Task: estimate the ML-r2SCAN+U result for ScInB2O6 in R-3, no. 148.
Answer: magnetization M 0.000 μB per atom

Task: estimate the ML-r2SCAN meta-GGA result for BaCa3O4 in Cmmm.
Answer: m_e*[001] 0.63 mₑ